Rough figures, taken from calculations and perturbed at random

approximate HSE06 gives Ca on the Hf site next to a Sr atom occupying a Hf site in monoclinic HfO2 in P21/c (remark: the host may rearrange around Ca_Hf–Sr_Hf(-2)) a thermodynamic -2/-4 level above the valence band of 2.37 eV.